Surrogate-model predictions for possibly hypothetical materials.

ML-HSE06 run on hexagonal GaP (gallium monophosphide) in P63mc, (10-10)-oriented surface, from the bulk band edges finished: ionization potential = 5.58 eV
ML-r²SCAN run on orthorhombic Rb8TiMo6O24 in Pca21, (320)-oriented surface, from the bulk band edges finished: ionization potential = 6.76 eV
ML-r2SCAN+rVV10 run on triclinic C9H7BrLiN3O2 in P-1, (03-1)-oriented surface, from the bulk band edges finished: ionization potential = 5.90 eV
ML-r²SCAN run on monoclinic CsY2CuSiTe4Se2 in P21, (10-3)-oriented surface, from the bulk band edges finished: ionization potential = 4.87 eV
ML-r²SCAN run on orthorhombic Cu2SiSeS2 in Imm2, (010)-oriented surface, from the bulk band edges finished: ionization potential = 4.72 eV
ML-HSE06 run on Rb4HgBi2 in C2221, (010) surface, from the bulk band edges finished: ionization potential = 2.47 eV
ML-HSE06 run on tetragonal CuScSiS4 in I-4, (100)-oriented surface, from the bulk band edges finished: ionization potential = 7.10 eV
ML-r2SCAN+rVV10 run on Cs2Sr2Te3 in R-3m, (0001) surface, from the bulk band edges finished: ionization potential = 2.31 eV
ML-HSE06 run on monoclinic Tm2OS2 in P21/c, (100)-oriented surface, from the bulk band edges (remark: 4f levels left out) finished: ionization potential = 5.72 eV
ML-r2SCAN+rVV10 run on monoclinic NaOCN (sodium cyanate) in P21/m, (10-1)-oriented surface, from the bulk band edges finished: ionization potential = 6.12 eV
ML-r²SCAN run on Ta4Ni5Bi5 in I-4, (110) surface, from the bulk band edges finished: ionization potential = 4.48 eV
ML-r²SCAN run on tetragonal CeYO2Te in I4mm, (112)-oriented surface, from the bulk band edges finished: ionization potential = 3.36 eV
ML-r2SCAN+U run on tetragonal Sr8CrNi7O16 in I41/a, (112)-oriented surface, from the bulk band edges finished: ionization potential = 3.09 eV
ML-r²SCAN run on orthorhombic In2WO6 in Pnnm, (001)-oriented surface, from the bulk band edges finished: ionization potential = 7.51 eV
ML-HSE06 run on orthorhombic NaLa2IO3 in Immm, (130)-oriented surface, from the bulk band edges finished: ionization potential = 5.26 eV
ML-r²SCAN run on monoclinic Zn3CrSiP2O11 in P2/c, (110)-oriented surface, from the bulk band edges finished: ionization potential = 5.06 eV
ML-HSE06 run on triclinic VGe2S9 in P-1, (001)-oriented surface, from the bulk band edges finished: ionization potential = 6.21 eV
ML-r2SCAN+rVV10 run on monoclinic Cu2MgSnTe3S in Cm, (010)-oriented surface, from the bulk band edges finished: ionization potential = 5.23 eV
ML-r2SCAN+rVV10 run on monoclinic YAlAs2 in P21/c, (001)-oriented surface, from the bulk band edges finished: ionization potential = 4.86 eV
ML-r²SCAN run on orthorhombic Ba2Ta2O7 in Imma, (141)-oriented surface, from the bulk band edges finished: ionization potential = 5.73 eV
ML-HSE06 run on tetragonal PrPS4 in I41/acd, (101)-oriented surface, from the bulk band edges (remark: 4f levels left out) finished: ionization potential = 6.54 eV
ML-HSE06 run on triclinic B2H4CuN8O2 in P-1, (110)-oriented surface, from the bulk band edges finished: ionization potential = 7.82 eV
ML-HSE06 run on orthorhombic Pr2O2S (praseodymium oxysulphide) in Fdd2, (132)-oriented surface, from the bulk band edges (remark: 4f levels left out) finished: ionization potential = 5.61 eV
ML-HSE06 run on cubic Na3BiSe3 in P213, (110)-oriented surface, from the bulk band edges finished: ionization potential = 5.40 eV